Li2Al4V2Ge4S17 (P-1, #2) by ML-r2SCAN+rVV10 → shear modulus of elasticity 22.9 GPa
ThSn6Ru4Te6 (R-3, #148) by ML-DD-RSH-CAM with spin-orbit coupling → estimated electronic band gap 0.68 eV
Sr2PdAl6 (P-3m1) by ML-DFT (r2SCAN) → plasma frequency 4.36 eV
NaAg3HfS4(100) surface (P-43m, #215) by ML-DFT (r2SCAN) → surface energy γ 0.36 J/m^2